Estimated by a model fitted to DFT

compound & case & method & result \\
\hline
SiC & interstitial Mg atom with charge +2, 4H & ML-predicted r2SCAN & migration energy 2.39 eV \\
fluorite CaF2 & complex of substitutional oxygen on the fluorine sublattice and a nitrogen atom at an interstitial site & ML-HSE06 & Fermi-level-dependent binding energy at the conduction band's bottom -0.37 eV \\